Surrogate-model predictions

{"compound": "hexagonal La2O3", "system": "nearest-neighbor pair of an oxygen interstitial and calcium substituting for lanthanum", "method": "ML-predicted HSE06", "remark": "shallow levels aren't counted", "+1/-1 level below the conduction band minimum [eV]": 4.27}
{"compound": "periclase (MgO)", "system": "Fe_Mg-F_i complex", "method": "estimated HSE06", "remark": "shallow levels aren't counted", "+1/0 thermodynamic level below the CBM [eV]": 5.34}
{"compound": "tetragonal GeO2", "system": "Nb_Ge substitution paired with an extra, interstitial Mn atom", "method": "surrogate HSE06", "remark": "shallow levels aren't counted", "energy of the +2/+1 transition below the conduction band bottom [eV]": 0.88}
{"compound": "zinc-blende SiC", "system": "hydrogen interstitial beside gold in place of one carbon atom", "method": "ML-predicted HSE06", "remark": "shallow levels aren't counted", "+2/+1 thermodynamic level below the CBM [eV]": 2.02}
{"compound": "monoclinic ZrO2", "space_group": "P21/c", "system": "complex of the Mg-on-Zr substitution and W at a site normally held by Zr at nearest-neighbour separation", "method": "ML-predicted HSE06", "remark": "shallow levels aren't counted", "CBM-referenced depth of ε(-1/-2) [eV]": 1.23}
{"compound": "monoclinic HfO2", "space_group": "P21/c", "system": "Ba_Hf-N_i pair", "method": "surrogate HSE06", "remark": "shallow levels aren't counted", "distance of the +1/0 level below the conduction band [eV]": 4.04}
{"compound": "wurtzite AlN", "system": "As substituting for N next to a C atom occupying a N site", "method": "surrogate HSE06", "remark": "shallow levels aren't counted", "CBM-referenced depth of ε(+4/+3) [eV]": 5.51}
{"compound": "zinc-blende InP", "space_group": "F-43m", "system": "As on In's site next to Si on In's site", "method": "ML-predicted HSE06", "remark": "shallow levels aren't counted", "distance of the +2/+1 level below the conduction band [eV]": 0.81}
{"compound": "c-Si", "system": "substitutional Zn on the Si site as a nearest neighbour of Cu substituting for Si", "method": "ML-HSE06", "remark": "shallow levels aren't counted", "depth of the 0/-1 level below the CBM [eV]": 0.81}
{"compound": "β-Ga2O3", "system": "Na_i interstitial beside Nb at a Ga site", "method": "ML-predicted HSE06", "remark": "shallow levels aren't counted", "CBM-referenced depth of ε(+3/+2) [eV]": 1.73}
{"compound": "α-quartz SiO2", "space_group": "P3221", "system": "interstitial K and one F atom in place of a host O atom on neighbouring sites", "method": "surrogate HSE06", "remark": "shallow levels aren't counted", "CBM-referenced depth of ε(0/-2) [eV]": 0.31}
{"compound": "wurtzite ZnO", "system": "C on O's site next to Li on Zn's site", "method": "ML-HSE06", "remark": "shallow levels aren't counted", "distance of the 0/-1 level below the conduction band [eV]": 0.67}
{"compound": "zinc-blende ZnTe", "system": "Nb occupying one Zn site in the first coordination shell of one Mo atom in place of a host Zn atom", "method": "ML-estimated HSE06", "remark": "shallow levels aren't counted", "E_C − ε(+2/+1) [eV]": 1.93}